Estimated by a model fitted to DFT

* β-Co(100) covered by monoclinic CuAl(112̄): ML-predicted r2SCAN+rVV10 work of interfacial separation 3.71 J/m²
* I4/mmm Y2BiO2(001) on Pm-3m NbRh3(100): ML-predicted r2SCAN+rVV10 work of interfacial separation 3.46 J/m²
* Os(0001)–Y-terminated YB₂(0001) interface: ML-predicted r2SCAN+rVV10 (remark: this method has passed no lab check, and failed one on pairs that react) work of separation (WoS) 3.94 J/m²
* cubic SrPd₂(100) covered by oP₁₀-CrB₄(101): ML-predicted r2SCAN+rVV10 work of interfacial separation 2.93 J/m²
* body-centered cubic W(110) covered by tetragonal CoSn₂(101): ML-predicted r2SCAN+rVV10 work of interfacial separation 3.48 J/m²
* tetragonal TiAl₃(112) covered by rhombohedral SrSn₂As₂(0001): ML-predicted r2SCAN+rVV10 work of interfacial separation 1.05 J/m²
* half-Heusler NbFeSb(110) covered by tetragonal Cu₂HgSiTe₄(110): ML-predicted r2SCAN+rVV10 work of interfacial separation 1.88 J/m²
* foordite SnNb₂O₆(100) covered by orthorhombic AlGaN₂(010) [wurtzite (10-10)]: ML-predicted r2SCAN+rVV10 work of interfacial separation 0.77 J/m²
* tetragonal CrO₂(100) covered by orthorhombic SrSn(010): ML-predicted r2SCAN+rVV10 work of interfacial separation 2.07 J/m²
* tetragonal Th₂N₂Te(103) covered by bcc Cs(110): ML-predicted r2SCAN+rVV10 (remark: this method failed a lab check: work of separation) work of interfacial separation 0.34 J/m²
* I4/mmm HfH2(101) on Fm-3m PaAs(100): ML-predicted r2SCAN+rVV10 work of interfacial separation 1.81 J/m²
* Tl(0001)–tetragonal zirconia-structured ZrO₂(101) interface: ML-predicted r2SCAN+rVV10 (remark: this method failed a lab check: a work of adhesion's change between two substrates) work of separation (WoS) 0.49 J/m²
* orthorhombic Si₂N₂O(100) covered by antifluorite Ir₂P(110): ML-predicted r2SCAN+rVV10 (remark: this method failed a lab check: work of separation) work of interfacial separation 2.32 J/m²
* rhombohedral RbLuO₂(101̄4) covered by TiSi₂(001) (Fddd): ML-predicted r2SCAN+rVV10 (remark: this method failed a lab check: work of separation) work of interfacial separation 0.81 J/m²
* trigonal NiTe₂(0001) covered by cubic HfRu(110): ML-predicted r2SCAN+rVV10 work of interfacial separation 2.38 J/m²
* hexagonal Cd(0001) covered by cubic Yb(100): ML-predicted r2SCAN+rVV10 work of interfacial separation 1.55 J/m²
* cubic LaRh₂(110) covered by antifluorite Ir₂P(110): ML-predicted r2SCAN+rVV10 work of interfacial separation 3.77 J/m²
* P63/mmc Ti3Al(10-10) on I41/amd YSi2(103): ML-predicted r2SCAN+rVV10 work of interfacial separation 3.07 J/m²
* tetragonal Mn₃Ga(001) covered by tetragonal Ta₂B(101): ML-predicted r2SCAN+rVV10 work of interfacial separation 3.92 J/m²
* monoclinic MoO₂(100) covered by cubic ScAl₃(111): ML-predicted r2SCAN+rVV10 work of interfacial separation 2.18 J/m²
* Pu2C3-type Y₂C₃(100) covered by hexagonal Mg(0001): ML-predicted r2SCAN+rVV10 work of interfacial separation 1.3 J/m²
* Fm-3m TaC(100) on P3121 IrGe4(10-11): ML-predicted r2SCAN+rVV10 work of interfacial separation 1.87 J/m²
* P63/mmc Co(10-10) on P-6m2 WN(10-10): ML-predicted r2SCAN+rVV10 work of interfacial separation 2.67 J/m²
* cubic ScNiSb(100) covered by tetragonal TiAlN₂(001) [rock salt (100)]: ML-predicted r2SCAN+rVV10 (remark: this method failed a lab check: work of separation) work of interfacial separation 2.22 J/m²
* I4/mcm Ta2B(001) on Fm-3m Pt(110): ML-predicted r2SCAN+rVV10 work of interfacial separation 5.93 J/m²
* orthorhombic RbO(011) covered by orthorhombic TiGe₂(111): ML-predicted r2SCAN+rVV10 (remark: this method failed a lab check: work of separation) work of interfacial separation 0.47 J/m²
* Fm-3m CeO2(110) on P42/mnm CoF2(110): ML-predicted r2SCAN+rVV10 work of interfacial separation 0.86 J/m²
* F-43m BeS(110) on Fm-3m K2Te(110): ML-predicted r2SCAN+rVV10 work of interfacial separation 0.45 J/m²
* monoclinic As₂S₃(010) covered by α-Ga(001): ML-predicted r2SCAN+rVV10 (remark: this method failed a lab check: work of separation) work of interfacial separation 0.39 J/m²
* orthorhombic SrCaSi(001) covered by SiO₂(101) (P4₁2₁2): ML-predicted r2SCAN+rVV10 work of interfacial separation 3.01 J/m²
* P42/mnm Ti2N(111) on P4/nmm CaHI(001): ML-predicted r2SCAN+rVV10 (remark: this method failed a lab check: work of separation) work of interfacial separation 0.46 J/m²
* F-43m ErNiSb(110) on Imma Zn2SnO4(100) [spinel (110)]: ML-predicted r2SCAN+rVV10 work of interfacial separation 2.43 J/m²